Neural-network predictions for materials that may not exist (not first-principles results).

| formula | space group | system | theory | median phonon lifetime (heat-carrying modes) [ps] |
|---|---|---|---|---|
| Na6TaNbS8 | P-4m2 | at T = 300 K | ML-r2SCAN+rVV10 | 4.2 |
| LaAgTeS | Cmm2 | at T = 300 K | ML-DFT (r2SCAN) | 9.7 |
| NdGe2CaO6 | R3 | at T = 300 K | ML-r2SCAN+U | 5.1 |
| CuAlP2S6 | C2 | at T = 300 K | ML-r2SCAN+rVV10 | 12.7 |
| Si2B3O7N | R32 | at T = 300 K | ML-DFT (r2SCAN) | 8.2 |
| CaZrGe2O7 | C2 | at T = 300 K | ML-DFT (r2SCAN) | 1.06 |
| BaSr2Y6O12 | P-6 | at T = 300 K | ML-DFT (r2SCAN) | 4.9 |
| K3In13As10 | R3m | at 300 K | ML-r2SCAN+rVV10 | 16.8 |
| Ca2MnSn2O8 | C2/m | at T = 300 K | ML-r2SCAN+U | 18.5 |
| Mg4ZnCd3O8 | P-3m1 | at 300 K | ML-r2SCAN+U | 4.9 |
| cubic GdNiSb | - | at T = 300 K | ML-DFT (r2SCAN) | 9.5 |
| beta-barium metaphosphate | - | at T = 300 K | ML-DFT (r2SCAN) | 2.96 |
| Cu2InAlTe4 | I-4 | at T = 300 K | ML-r2SCAN+rVV10 | 83 |
| SnGe5Si | P-1 | at T = 300 K | ML-DFT (r2SCAN) | 97 |
| HfSe2S | I-43m | at T = 300 K | ML-r2SCAN+rVV10 | 8.5 |
| NbCrGaF11 | P-1 | at T = 300 K | ML-r2SCAN+U | 4.9 |